These calculated values have been blurred a little, so none is exact.

For the conduction offset (film less substrate) of the rhombohedral RbDyS₂(10-14)/rhombohedral CaPtF₆(01-12) heterojunction (remark: 4f levels left out), approximate r²SCAN+rVV10 with HSE06 band edges yields about 1.6 eV.
Question: For the tetragonal TeO₂(100)/tetragonal PtS(112) heterojunction, what is the conduction offset (film less substrate) in approximate r²SCAN+rVV10 with HSE06 band edges? Answer: about 0.96 eV.
We consider R-3 ZnTiO3(0001) on I4/mmm OsAl2(101), for which the approximate r²SCAN+rVV10 with HSE06 band edges conduction offset (film less substrate) is about 0.1 eV.
In the approximate r²SCAN+rVV10 with HSE06 band edges description of the triclinic HfZrO₄(001) [baddeleyite (001)]/trigonal SrSb₂O₆(10-12) heterojunction, the conduction offset (film less substrate) is about 1.47 eV.
Applied to the cubic BaSnO₃(100)/cubic CaO(100) heterojunction, approximate r²SCAN+rVV10 with HSE06 band edges gives the conduction offset (film less substrate) as -3.4 eV.
Note that the approximate r²SCAN+rVV10 with HSE06 band edges conduction offset (film less substrate) for the hexagonal ZnS(10-10) [4H polytype]/cubic AlAs(110) heterojunction is about 0.82 eV.
Entry for the trigonal ZrSe₂(0001)/cubic SnTe(100) heterojunction: approximate r²SCAN+rVV10 with HSE06 band edges conduction offset (film less substrate) = about 0.1 eV.
For the cubic Y₂O₃(110)/cubic BeSe(110) heterojunction, the approximate r²SCAN+rVV10 with HSE06 band edges conduction offset (film less substrate) is about 0.09 eV.
The conduction offset (film less substrate) obtained with approximate r²SCAN+rVV10 with HSE06 band edges for the mullite-type Bi₂Al₄O₉(100)/tetragonal Bi₂O₂Se(103) heterojunction is 1.93 eV.
Entry for the zircon-type ZrSiO₄(110)/hexagonal BaAgSb(10-10) heterojunction: approximate r²SCAN+rVV10 with HSE06 band edges conduction offset (film less substrate) = 0.53 eV.
With the approximate r²SCAN+rVV10 with HSE06 band edges functional, the conduction offset (film less substrate) for the TiO₂(112) [I4₁/amd]/cubic SrTiO₃(100) heterojunction works out to about -0.31 eV.
Approximate r²SCAN+rVV10 with HSE06 band edges predicts the conduction offset (film less substrate) for I4mm BaSrTi2O6(110) [perovskite (100)] on P4mm PbTiO3(100) to be -0.5 eV.
The entry for Pmn21 Cu3AsS4(010) on P21/m V2O5(001) records the approximate r²SCAN+rVV10 with HSE06 band edges conduction offset (film less substrate) as 0.29 eV.
For the rhombohedral GeTe(11-20)/zinc-blende ZnTe(110) heterojunction, the conduction offset (film less substrate) at the approximate r²SCAN+rVV10 with HSE06 band edges level of theory is about -0.56 eV.
Checked the approximate r²SCAN+rVV10 with HSE06 band edges conduction offset (film less substrate) for the rhombohedral LaCuO₂(01-12)/monoclinic NdCuS₂(110) heterojunction (remark: 4f levels left out) and got about -0.14 eV.
When the cubic AlAs(110)/h-YInO₃(11-20) heterojunction is treated with approximate r²SCAN+rVV10 with HSE06 band edges, the conduction offset (film less substrate) is 0.7 eV.
